crystal & space group & theory & high-frequency dielectric constant \\
\hline
TeH₅MnO₄P & No. 62 & ML-r2SCAN+rVV10 and HSE06 & 3.1 \\
Lu₃O₄Br & No. 63 & ML-r2SCAN & 3.8 \\